These calculated values have been blurred a little, so none is exact

1. zincite (zinc monoxide), S-on-O substitution next to a Cu-on-Zn substitution (S_{O}–Cu_{Zn}): approximate hybrid DFT (HSE06) (remark: Cu_Zn–S_O can rearrange into a lower defect) E_b (positive if bound) for (Cu_{Zn}-S_{O}) (q = 0) formed from Cu_{Zn} (q = 0) + S_{O} (q = 0) 0.4 eV
2. bulk 2H-tungsten(IV) selenide, In_{i} migration, +1 charge state: approximate DFT (r2SCAN) (remark: r2SCAN's barrier changed by -0.24 eV from the smaller supercell to the larger, so it may not be converged in the cell's size) E_m in the (0 0 1) plane 0.91 eV
3. hafnium(IV) silicate [I41/amd], N-on-O substitution next to an Al-on-Si substitution (N_{O}–Al_{Si}): approximate hybrid DFT (HSE06) trap level E_t − E_v (−2/−1) 3.38 eV
4. alpha-tin(II) oxide, missing O atom next to an Y-on-Sn substitution (v_{O}–Y_{Sn}): approximate hybrid DFT (HSE06) (remark: Y_Sn–v_O(+1) has rearranged away from the named sites) E_b (positive if bound) for neutral defects 0.09 eV
5. ferroelectric orthorhombic hafnium(IV) oxide, N-on-O substitution next to an Al-on-Hf substitution (N_{O}–Al_{Hf}): approximate hybrid DFT (HSE06) E_b (positive if bound) for (Al_{Hf}-N_{O}) (q = +3) formed from Al_{Hf} (q = 0) + N_{O} (q = +3) 2.98 eV
6. zinc-blende gallium(III) antimonide [F-43m], missing Ga atom next to a Si-on-Sb substitution (v_{Ga}–Si_{Sb}): approximate hybrid DFT (HSE06) (remark: Si_Sb–v_Ga can rearrange into a lower defect) E_b (positive if bound) for (Si_{Sb}-v_{Ga}) (q = -3) formed from Si_{Sb} (q = -1) + v_{Ga} (q = -2) -0.5 eV
7. C [Fd-3m], Mg on C's site next to interstitial H: approximate hybrid DFT (HSE06) (remark: at or just beyond a band edge in HSE06) trap level E_t − E_v (+1/+2) -0.26 eV
8. 4H-SiC [P63mc], Ti on Si's site next to a vacancy of C: approximate hybrid DFT (HSE06) E_b (positive if bound) for (Ti_{Si}-v_{C}) (q = -1) formed from Ti_{Si} (q = 0) + v_{C} (q = -1) 2.6 eV
9. alpha-Al2O3 [R-3c], Li on Al's site: approximate hybrid DFT (HSE06) (remark: the host may rearrange around Li_Al(+1)) donor ionization energy (0/+1) 7.2 eV
10. baddeleyite (zirconium(IV) oxide), N-on-O substitution next to a La-on-Zr substitution (N_{O}–La_{Zr}): approximate hybrid DFT (HSE06) E_b (positive if bound) for (La_{Zr}-N_{O}) (q = +3) formed from La_{Zr} (q = -1) + N_{O} (q = +4) 0.88 eV
11. HfZrO4 [Pc], Au migration by the interstitial mechanism, ordered ferroelectric, charge +3: approximate DFT (r2SCAN) (remark: r2SCAN's barrier changed by +0.33 eV from the smaller supercell to the larger, so it may not be converged in the cell's size) migration barrier along [1 0 0] 1.73 eV
12. rhombohedral perovskite lanthanum aluminium oxide, N-on-O substitution next to a Mg-on-Al substitution (N_{O}–Mg_{Al}): approximate hybrid DFT (HSE06) E_b (positive if bound) for (Mg_{Al}-N_{O}) (q = +3) formed from Mg_{Al} (q = -1) + N_{O} (q = +4) 1.07 eV
13. ZB gallium monoarsenide, missing As atom next to a B-on-Ga substitution (v_{As}–B_{Ga}): approximate hybrid DFT (HSE06) (remark: the host may rearrange around B_Ga–v_As(-1); B_Ga–v_As can rearrange into a lower defect; v_As can rearrange into a lower defect) E_b (positive if bound) for (B_{Ga}-v_{As}) (q = -1) formed from B_{Ga} (q = 0) + v_{As} (q = -1) -0.74 eV
14. beta-gallium sesquioxide [C2/m], Mo-on-Ga substitution (Mo_{Ga}): approximate hybrid DFT (HSE06) trap level E_t − E_v (+2/+3) 1.19 eV
15. cubic Sc2O3 [Ia-3], N on O's site next to Zr on Sc's site: approximate hybrid DFT (HSE06) (remark: N_O–Zr_Sc(+5) has rearranged away from the named sites; N_O–Zr_Sc(+5) may not be converged) trap level E_t − E_v (+3/+5) 1.02 eV
16. β-trisilicon tetranitride, O-on-N substitution next to a C-on-Si substitution (O_{N}–C_{Si}): approximate hybrid DFT (HSE06) acceptor ionization energy (−1/0) 3.95 eV
17. antiferrodistortive strontium titanium trioxide, Mg-on-Ti substitution next to a F-on-O substitution (Mg_{Ti}–F_{O}): approximate hybrid DFT (HSE06) (remark: sensitive to the host's soft mode; the perfect host can distort, which the reference lacks) E_b (positive if bound) for n-type limit, E_F = E_c 0.53 eV
18. 2H-moly disulfide [P63/mmc], missing S atom next to a P-on-S substitution (v_{S}–P_{S}): approximate hybrid DFT (HSE06) (remark: P_S–v_S(-2) has its parts in two layers; P_S–v_S(-3) has its parts in two layers) trap level E_t − E_v (−3/−2) 1.65 eV
19. hexagonal boron nitride, H interstitial next to a N-on-B antisite defect (H_{i}–N_{B}): approximate hybrid DFT (HSE06) (remark: the host may rearrange around N_B(-1)) E_b (positive if bound) for (N_{B}-H_{i}) (q = -2) formed from N_{B} (q = -1) + H_{i} (q = -1) 1.71 eV
20. w-aluminium nitride, Li-on-Al substitution next to a Ge-on-Al substitution (Li_{Al}–Ge_{Al}): approximate hybrid DFT (HSE06) E_b (positive if bound) for n-type limit, E_F = E_c -0.62 eV
21. diamond-cubic Ge [Fd-3m], Ga on Ge's site next to In on Ge's site: approximate hybrid DFT (HSE06) trap depth E_c − E_t (−2/−1) 0.63 eV
22. calcium difluoride [Fm-3m], missing Ca atom next to a missing Ca atom (v_{Ca}–v_{Ca}): approximate hybrid DFT (HSE06) (remark: the host may rearrange around v_Ca–v_Ca(-1); the host may rearrange around v_Ca–v_Ca(-2)) trap depth E_c − E_t (−2/−1) 7.92 eV
23. indium gallium zinc oxide [P2/m], Zn-on-Ga antisite defect next to a W-on-In substitution (Zn_{Ga}–W_{In}), ordered alloy structure: approximate hybrid DFT (HSE06) trap level E_t − E_v (0/+1) 2.5 eV
24. MgO [Fm-3m], Li on Mg's site next to a vacancy of O: approximate hybrid DFT (HSE06) E_b (positive if bound) for neutral defects 4.49 eV
25. zinc-blende SiGe [F-43m], B on Ge's site next to a vacancy of Ge, an ordered alloy: approximate hybrid DFT (HSE06) (remark: B_Ge–v_Ge(0) can rearrange into a lower defect; v_Ge(0) can rearrange into a lower defect) E_b (positive if bound) for neutral defects 0.07 eV
26. bulk 2H-tungsten(IV) sulfide, Ti_{i} migration, +1 charge state, unpaired electrons: 3: approximate DFT (r2SCAN) E_m in the (0 0 1) plane 1.21 eV
27. wurtzite gallium mononitride, S-on-N substitution next to a S-on-N substitution (S_{N}–S_{N}): approximate hybrid DFT (HSE06) E_b (positive if bound) for n-type limit, E_F = E_c -0.67 eV
28. disilicon dinitride oxide [Cmc21], O-on-N antisite defect (O_{N}): approximate hybrid DFT (HSE06) (remark: some electrons of O_N(-3) may be the host's own) trap depth E_c − E_t (−3/−1) 0.65 eV
29. cubic yttrium sesquioxide [Ia-3], Ca-on-Y substitution next to a Ca-on-Y substitution (Ca_{Y}–Ca_{Y}): approximate hybrid DFT (HSE06) trap level E_t − E_v (−2/0) 0.46 eV
30. bixbyite diindium trioxide, Zr-on-In substitution next to a Zr-on-In substitution (Zr_{In}–Zr_{In}): approximate hybrid DFT (HSE06) E_b (positive if bound) for neutral defects 0.1 eV
31. rhombohedral lithium metatantalate, Ga_{i} migration, +3 charge state: approximate DFT (r2SCAN) E_m in the (0 0 1) plane 2.51 eV
32. anatase TiO2 [I41/amd], F on O's site next to a vacancy of O: approximate hybrid DFT (HSE06) E_b (positive if bound) for neutral defects 0 eV